ML estimates for materials that may not exist (not calculations):

ML-r2SCAN shifted to the HSE06 gap with spin–orbit coupling gives TlHgIrCl6 in P-1, no. 2 a direct contribution to the absorption coefficient at 589 nm of 0.0 per μm.
ML-r2SCAN+rVV10 shifted to the HSE06 gap predicts that Tl2ZnSe2 in P-421m has a direct contribution to the absorption coefficient at 589 nm of 6.3 per μm.
ML-r2SCAN+rVV10 shifted to the HSE06 gap predicts that TlPb2InBr6 in R3, no. 146 has a direct contribution to the absorption coefficient at 589 nm of 0.0 per μm.
ML-r2SCAN+rVV10 shifted to the HSE06 gap gives SrCuO2 in P-1, no. 2 a direct contribution to the absorption coefficient at 589 nm of 0.0 per μm.
ML-r2SCAN shifted to the HSE06 gap gives RbNaZrS3 in C2/m, no. 12 a direct contribution to the absorption coefficient at 589 nm of 0.0 per μm.
ML-r2SCAN shifted to the HSE06 gap gives Cs2PtO2 in I4/mmm, no. 139 a direct contribution to the absorption coefficient at 589 nm of 0.0 per μm.
ML-r2SCAN shifted to the HSE06 gap predicts that Tl2Ti2O5 in Pbam has a direct contribution to the absorption coefficient at 589 nm of 0.0 per μm.
ML-r2SCAN shifted to the HSE06 gap predicts that FrCe3Ag9I21F2 in Cm, no. 8 has a direct contribution to the absorption coefficient at 589 nm of 19.7 per μm.
ML-r2SCAN+rVV10 shifted to the HSE06 gap predicts that CsPbAs in R3m, no. 160 has a direct contribution to the absorption coefficient at 589 nm of 19.2 per μm.
ML-r2SCAN+rVV10 shifted to the HSE06 gap gives TbCu3WSeS4 in P21/c, no. 14 a direct contribution to the absorption coefficient at 589 nm of 0.3 per μm.
ML-r2SCAN shifted to the HSE06 gap gives NaSbO3 in Fd-3m a direct contribution to the absorption coefficient at 589 nm of 0.0 per μm.
ML-r2SCAN+rVV10 shifted to the HSE06 gap predicts that Sr2GeTe2Se2 in P21/m, no. 11 has a direct contribution to the absorption coefficient at 589 nm of 4.0 per μm.